# Neural-network predictions for real and hypothetical materials

At the ML-r2SCAN, quasi-harmonic to first order level, ordered Ho3Te1.5S1.5P in R3c shows a mean linear thermal expansion at 300 K by r2SCAN of 10.3 10⁻⁶/K. According to ML-r2SCAN+rVV10, amorphous Hf54Al46 oxynitride with 9% N (remark: a learned potential made the glass) has a Young's modulus of 159 GPa.